Estimates, from a fitted model

Columns: ML-estimated formation enthalpy [eV per atom]; ML-estimated atomic volume [Å³ per atom]; ML-estimated temperature of fusion [K]; ML-estimated Debye temperature θ_D [K]; ML-estimated bulk modulus B [gigapascals]
SmLa: -0.04, 35.0, 1300, 150, 33
BeGa: -0.01, 12.66, 850, 480, 90
Cs$_2$NiF$_4$: -2.69, 19.47, 1100, 230, 32
RbGdF$_4$: -3.96, 16.68, 1200, 280, 53
KRb3I4: -1.70, 48.3, 860, 110, 11
LaCd$_2$: -0.37, 26.6, 1200, 180, 48
Cs$_2$LiCeCl$_6$: -2.49, 30.7, 990, 180, 21
NaGe$_2$ (C2/m, No. 12): -0.14, 23.3, 810, 260, 37
Al$_{0.28}$Sn$_{0.72}$O$_2$: -2.28, 10.97, 2000, 610, 220
TaGa$_2$HgRu: -0.27, 16.85, 1300, 250, 140
SbSeCl: -0.56, 26.8, 660, 170, 26
Sr$_2$CdN$_2$: -0.55, 20.2, 1400, 310, 67
Zr$_2$N: -1.41, 16.03, 2600, 420, 160
TlAsO$_2$: -1.16, 18.57, 760, 180, 24
ordered Ba$_{0.8}$Ca$_{0.2}$O: -2.93, 19.64, 2100, 310, 80
Mn$_3$N$_6$O$_{22}$SeTl$_2$: -0.68, 14.03, 600, 240, 26